Estimated by a model fitted to DFT

Q: What does ML-predicted r2SCAN+rVV10 give for hexagonal WN(0001) on top of cubic PrMg2(111)?
A: The work of interfacial separation is 4.28 J/m².

Task: estimate the ML-predicted r2SCAN+rVV10 result for tetragonal Ta2Ni(110) on top of cubic ZnTe(110) (remark: this method failed a lab check: work of separation).
Answer: work of interfacial separation 2.2 J/m²

Q: What does ML-predicted r2SCAN+rVV10 give for tetragonal Sn(100) on top of orthorhombic KAs(010) (remark: this method failed a lab check: work of separation)?
A: The work of interfacial separation is 0.32 J/m².

Task: estimate the ML-predicted r2SCAN+rVV10 result for monoclinic TaS3(10-2) on top of cubic CdTe(100) (remark: this method failed a lab check: work of separation).
Answer: work of interfacial separation 0.22 J/m²

Task: estimate the ML-predicted r2SCAN+rVV10 result for orthorhombic CrB(111) on top of tetragonal PbTiO3(100) (remark: this method failed a lab check: work of separation).
Answer: work of interfacial separation 1.49 J/m²

Q: What does ML-predicted r2SCAN+rVV10 give for tetragonal Sr2Nb5O9(001) on top of tetragonal V8N(100)?
A: The work of interfacial separation is 2.7 J/m².

Task: estimate the ML-predicted r2SCAN+rVV10 result for hexagonal Y5Ge3(10-10) on top of cubic Ta(100).
Answer: work of interfacial separation 3.06 J/m²

Q: What does ML-predicted r2SCAN+rVV10 give for cubic Cu(110) on top of hexagonal AgAlO2(10-10) (remark: this method failed a lab check: work of separation)?
A: The work of interfacial separation is 1.23 J/m².

Task: estimate the ML-predicted r2SCAN+rVV10 result for R32 Ni3Se2(01-12) on Pm-3m LaPb3(100).
Answer: work of interfacial separation 1.11 J/m²

Q: What does ML-predicted r2SCAN+rVV10 give for cubic HfW2(100) on top of tetragonal IrO2(100)?
A: The work of interfacial separation is 6.06 J/m².

Q: What does ML-predicted r2SCAN+rVV10 give for tetragonal NbAs(101) on top of trigonal MgBe2N2(0001) (remark: this method failed a lab check: work of separation)?
A: The work of interfacial separation is 0.55 J/m².

Q: What does ML-predicted r2SCAN+rVV10 give for trigonal ZrTe2(0001) on top of hexagonal Be(0001)?
A: The work of interfacial separation is 0.39 J/m².